Approximate values: calculated results with some random noise added.

In the case of carbon (0001) [P63/mmc]/lithium tantalate (11-20) [R3c] (remark: this method failed a lab check: work of separation), the work of separation W_sep from approximate r2SCAN+rVV10 is about 0.30 J/m2.
This section concerns P63/mmc MgMoN2(10-12) on I-4 Cu2ZnGeTe4(100), whose work of separation W_sep in approximate r2SCAN+rVV10 is 1.23 J/m2.
We consider strontium titanate (110) [Pm-3m]/tin sesquisulfide (101) [Pnma], for which the approximate r2SCAN+rVV10 work of separation W_sep is about 0.78 J/m2.
For Ti2AlC (0001) [P63/mmc]/strontium disulfide (100) [I4/mcm] (remark: this method failed a lab check: work of separation), the approximate r2SCAN+rVV10 work of separation W_sep is 1.72 J/m2.
In approximate r2SCAN+rVV10, the work of separation W_sep associated with C2/c Y2GeO5(20-1) on R3m ZrCl2(0001) is about 0.1 J/m2.
Note on Bi4Se3 (0001) [R-3m]/strontium fluoride (111) [Fm-3m] (remark: this method failed a lab check: work of separation): work of separation W_sep with approximate r2SCAN+rVV10 is about 0.51 J/m2.
Q: What is the approximate r2SCAN+rVV10 work of separation W_sep for niobium pentoxide (100) with a copper (111) overlayer (remark: this method failed a lab check: a work of adhesion's change between two substrates)? A: about 1.73 J/m2.
This section concerns Fm-3m YP(100) on P-4m2 AlInP2(001) [zincblende (100)] (remark: this method failed a lab check: work of separation), whose work of separation W_sep in approximate r2SCAN+rVV10 is 1.51 J/m2.
For a system consisting of palladium silicide (11−21) with a tungsten (110) overlayer, the approximate r2SCAN+rVV10 work of separation W_sep is 3.88 J/m2.
What does approximate r2SCAN+rVV10 give for the work of separation W_sep of Pm-3m SrTl(100) on I-42m Cu2CdGeTe4(001) (remark: this method failed a lab check: work of separation)? 2.02 J/m2.
The approximate r2SCAN+rVV10 work of separation W_sep for Nb6C5 (110) [C2/m]/Y5Ge3 (0001) [P63/mcm] is 3.41 J/m2.
The approximate r2SCAN+rVV10 prediction for the work of separation W_sep of vanadium nitride (001) with a copper (111) overlayer is about 1.74 J/m2.
The approximate r2SCAN+rVV10 data give the work of separation W_sep for Al(111) on B-ended VB2(0001) (aluminium diboride structure) as about 3.37 J/m2.
